formula & space group & system & method & remark & result \\
\hline
CsRh2F7 & C2/c & - & ML-r2SCAN & - & ε(0) 6.33 \\
amorphous As3Te63S34 & - & - & ML-r2SCAN with HSE06's shift & a learned potential made the glass; this method failed a lab check & predicted band gap energy by the Tauc method 0.62 eV \\
amorphous silicon yttrium aluminum oxynitride (Y/(Si+Y+Al) = 0.25, Al/(Si+Y+Al) = 0.21, N/(N+O) = 0.25) & - & - & an ML model of a learned potential & - & specific mass 3.40 g cm⁻³ \\
RbCrMo2O8 & P-3m1 & - & ML-r2SCAN+U & - & effective hole mass 4.6 m_0 \\
Li(110)/orthorhombic perovskite-structured YAlO$_3$(001) interface & - & - & ML-r2SCAN+rVV10 & this method failed a lab check & work of separation W$_{sep}$ 1.46 J/m^2 \\
orthorhombic Y$_2$CaO$_4$ & Cmcm & Sr substituting for Ca (SrCa), under the most favorable growth conditions for the defect & ML-r2SCAN with HSE06 band edges & further charges may be stable & formation energy with the Fermi level at midgap 0.22 eV \\
a-Ta$_{0.74}$W$_{0.26}$O$_{2.63}$ & - & - & ML-r2SCAN with HSE06's shift & a learned potential made the glass; this method failed a lab check & predicted band gap energy by the Tauc method 4.21 eV \\
Na3Sb & P63/mmc & interstitial Na & ML-HSE06 & further charges may be stable & (+/0) donor level above the valence band 1.03 eV \\
monoclinic Sc$_4$CTe$_2$S & P2/m & - & ML-r2SCAN & - & modulus of rigidity 62 GPa \\
(103)-oriented tetragonal HfAgLaSe$_4$ surface & P4$_1$22 & - & ML-r2SCAN & - & surface energy γ 0.50 J/m^2 \\
amorphous Si69La31 oxynitride with 24% N & - & - & ML-r2SCAN & a learned potential made the glass & formation energy -2.69 eV per atom \\
orthorhombic CrSi$_3$ & Fddd & - & ML-r2SCAN & - & formation energy from the elements -0.04 eV per atom \\
BaPd2Ge4S6 & Pbca & interstitial H, in the growth that favours it most & ML-r2SCAN with HSE06 band edges & further charges may be stable & formation energy with the Fermi level at midgap 1.18 eV \\
VPt3 on Ga2AsP(110) & - & - & ML-r2SCAN & - & interfacial energy 0.45 J/m^2 \\
Sc2Sn & P4/nmm & (001) surface & an ML model of the study of adsorption in HSE06 (starting from r2SCAN+rVV10's structures) & - & CO adsorption energy (HSE06) -0.99 eV \\
LaSe/H-terminated diamond(001) Schottky contact & - & - & ML-r2SCAN & - & interfacial energy 0.94 J/m^2 \\